Surrogate-model predictions

Crystal  Case  Method  Binding energy E_b for Ti_Hf^{×} + H_i^{•} ⇌ (Ti_Hf–H_i)^{•} (energy cost of separating the pair) [eV]
m-HfO2  H_i-Ti_Hf associate  estimated HSE06 hybrid DFT  0.2